Surrogate-model predictions

## La2BiO2(103) on a V3B4(001) substrate
estimated r2SCAN+rVV10 results
W_sep: 2.14 J/m^2

## Zr3Al3C5(0001) on a hexagonal GaN(0001)A substrate
estimated r2SCAN+rVV10 results
remark: this method failed a lab check: work of separation
W_sep: 4.46 J/m^2

## I4/mmm Y2BiO2(001) on Pm-3m LuMg(100)
estimated r2SCAN+rVV10 results
W_sep: 3.04 J/m^2

## Fe3Al(100) on a Sr2Ta2O7(010) substrate
estimated r2SCAN+rVV10 results
remark: this method failed a lab check: work of separation
W_sep: 1.38 J/m^2

## Al(111) deposited on corundum-structured In2O3(0001)
estimated r2SCAN+rVV10 results
remark: this method failed a lab check: a work of adhesion's change between two substrates
W_sep: 2.53 J/m^2

## ZrTe(10-11) on a HfSe3(10-1) substrate
estimated r2SCAN+rVV10 results
remark: this method failed a lab check: work of separation
W_sep: 2.31 J/m^2

## TaSb2(001) on a SiO2(101) [I-42d] substrate
estimated r2SCAN+rVV10 results
remark: this method failed a lab check: work of separation
W_sep: 2.54 J/m^2

## P63/mmc Ru2B3(10-10) on Pm-3m Ti3InN(110)
estimated r2SCAN+rVV10 results
W_sep: 5.52 J/m^2

## P6222 NbSi2(10-10) on Pnma Ru4Si3(001)
estimated r2SCAN+rVV10 results
W_sep: 4.5 J/m^2

## HoRh(100) on a ScVO4(101) substrate
estimated r2SCAN+rVV10 results
remark: this method failed a lab check: work of separation
W_sep: 2.26 J/m^2

## Sb2Se3(100) on a CoCr2O4(110) substrate
estimated r2SCAN+rVV10 results
W_sep: 0.89 J/m^2

## ZnGeP2(110) on a MgO(100) substrate
estimated r2SCAN+rVV10 results
W_sep: 0.38 J/m^2